Learned estimates of DFT results for real and hypothetical materials (not simulated directly).

compound	space group	system	method	remark	result
NaSbO3/LaSc0.25Lu0.75O3 on Sr0.5Pb0.5SnO3(001)	-	-	an ML model of a dielectric-dependent hybrid + SOC	this method failed a lab check	conduction band discontinuity ΔEc (positive if higher in LaSc0.25Lu0.75O3) 3.95 eV
non-crystalline 24.3Al2O3·22.8Ga2O3·27.9MgO·25ZnO	-	-	ML-DFT-r2SCAN	a learned potential made the glass	static dielectric constant 10.1
GaAs0.75P0.1875Sb0.0625/Si0.125Ge0.875 on Ge(110)	-	-	ML-HSE06 + SOC	this method failed a lab check	conduction band discontinuity ΔEc (positive if higher in Si0.125Ge0.875) -0.08 eV
non-crystalline 59.6Ta2O5·15.8Al2O3·24.6PbO	-	-	ML-r2SCAN with HSE06's shift	a learned potential made the glass; this method failed a lab check	estimated optical band gap Eg from the Tauc plot 4.55 eV
YCuSnTe3	Cmcm	-	ML-DFT-HSE06	-	estimated band gap 0.92 eV
non-crystalline Si0.6Ta0.29Y0.11O1.045N0.697	-	-	ML-DFT-r2SCAN	a learned potential made the glass	ΔE_form -2.18 eV atom⁻¹
monolayer phosphorene in contact with RuO2(110)	-	-	ML-r2SCAN+rVV10 with HSE06 band edges	this method failed a lab check	Schottky barrier height for electrons 0.35 eV
NiTi(210) surface	Pm-3m, No. 221	-	ML-DFT-r2SCAN	-	surface energy σ 2.14 J/m2
MgHfTa2O8	C2/c	-	ML-DFT-HSE06	-	estimated band gap 5.82 eV
non-crystalline 85.7SiO2·8.6Al2O3·5.7La2O3	-	-	ML-DFT-r2SCAN	a learned potential made the glass	estimated band gap Eg including band-tail states 4.44 eV
Fm-3m Ca(110) on P-43m Cu3VS4(110)	-	-	ML-r2SCAN+rVV10	this method failed a lab check	work of separation W_sep 2.09 J/m2
amorphous Ge16Si23Se61	-	-	ML-r2SCAN+D3	a learned potential made the glass	ΔE_form -0.30 eV atom⁻¹
BiSb22P	Cm	-	ML-r2SCAN+rVV10	-	K0 34.7 GPa
a-SiO2/a-HfO2 heterostructure with a ternary oxide interlayer of 50 cation% Ba and 50 cation% P	-	-	ML-DFT-r2SCAN	a learned potential made the glass; this method failed a lab check; the HfO2 is largely crystalline	Vth change -0.846 V
CsCaMnHg2P3O12	C2/c, No. 15	-	ML-r2SCAN+U	-	K0 61 GPa
Ga4HgSb4Te	R3m, No. 160	interstitial hydrogen	an ML model of the study of a defect (r2SCAN, against HSE06's band edges)	further charges may be stable	E_f(defect) at EF = (EV + EC)/2 for the most favorable chemical potentials 1.64 eV